At the ML-r²SCAN level, Ag6Cu5Sn (Cmmm) shows a cohesive energy with spin-orbit coupling of 3.23 eV/atom.
According to ML-r²SCAN, ordered YPt2Ge0.5Si1.5 (P-4m2) has a cohesive energy with spin-orbit coupling of 5.76 eV/atom.
At the ML-r²SCAN level, Hf2RuSb (P21/m) shows a cohesive energy with spin-orbit coupling of 5.78 eV/atom.
According to ML-r²SCAN, BiIr2O12Sr6 (C2/m) has a cohesive energy with spin-orbit coupling of 5.07 eV/atom.
According to ML-r2SCAN+rVV10, Au2InNb2 (P63/mmc) has a cohesive energy with spin-orbit coupling of 4.79 eV/atom.
According to ML-r²SCAN, Ir2VW6 (C2/m) has a cohesive energy with spin-orbit coupling of 7.13 eV/atom.
At the ML-r²SCAN level, N4WZn3 (Pmn21) shows a cohesive energy with spin-orbit coupling of 4.34 eV/atom.
According to ML-r2SCAN+rVV10, As2Nd4Sb (I-42d) has a cohesive energy with spin-orbit coupling of 5.10 eV/atom.
According to ML-r²SCAN, Pd6SV (P4/mmm) has a cohesive energy with spin-orbit coupling of 4.27 eV/atom.
At the ML-r²SCAN level, BePt2Te3 (P-3m1) shows a cohesive energy with spin-orbit coupling of 3.79 eV/atom.
According to ML-r²SCAN, Sc4AlCu3Pt8 (C2/m) has a cohesive energy with spin-orbit coupling of 5.48 eV/atom.
At the ML-r²SCAN level, Ti2AuAg3 (Imm2) shows a cohesive energy with spin-orbit coupling of 3.69 eV/atom.